Machine-learning estimates, not calculations

monoclinic hafnium oxide, nearest-neighbor Be_Hf–F_i pair / ML-estimated hybrid DFT (HSE06) / pair binding energy for neutral defects (positive means attraction) 0.81 eV
m-zirconia, nearest-neighbor Ca_Zr–In_Zr pair / ML-estimated hybrid DFT (HSE06) (remark: shallow levels aren't counted) / (0/-) level relative to the valence band maximum 0.84 eV